Calculated results with some random noise added

baddeleyite-type HfO2, F(O)-Nb(Hf) pair by approximate HSE06 hybrid DFT => E_bind (neutral pair from neutral constituents, positive = bound) 1.79 eV
low quartz (O2Si), C(O)-P(Si) pair by approximate HSE06 hybrid DFT (remark: C_O–P_Si(-1) is lower with its parts further apart) => E_bind (C(O)^{-2} + P(Si)^{+1} → (C(O)-P(Si))^{-1}, positive = bound) 3.16 eV
α-GaN, C(Ga)-Li(Ga) pair by approximate HSE06 hybrid DFT => E_bind (Fermi level in the middle of the gap, positive = bound) 1.28 eV
rhombohedral AlLaO3, F(O)-Mg(Al) pair by approximate HSE06 hybrid DFT => E_bind (F(O)^{+1} + Mg(Al)^{-1} → (F(O)-Mg(Al))^{0}, positive = bound) 0.23 eV
hafnium zirconium oxide HfZrO4 in #7, W(Hf)-V(Zr) pair, an ordered alloy by approximate HSE06 hybrid DFT (remark: some electrons of W_Hf–v_Zr(-8) may be the host's own; W_Hf–v_Zr(-8) may not be converged; the host may rearrange around W_Hf–v_Zr(-8); some electrons of W_Hf(-4) may be the host's own; v_Zr can rearrange into a lower defect; a level of W_Hf–v_Zr may be missing) => E_bind (W(Hf)^{-4} + V(Zr)^{-4} → (W(Hf)-V(Zr))^{-8}, positive = bound) -1.24 eV
zircon-type HfO4Si, Si(Hf)-V(Hf) pair by approximate HSE06 hybrid DFT => E_bind (Si(Hf)^{0} + V(Hf)^{0} → (Si(Hf)-V(Hf))^{0}, positive = bound) 1.74 eV
tetragonal O3SrTi, P diffusing interstitially, +5 charge state by approximate HSE06 hybrid DFT => migration barrier for 3D percolation 2.65 eV
4H-CSi, S diffusing interstitially, neutral by approximate HSE06 hybrid DFT => E_mig within the (0 0 1) plane 1.27 eV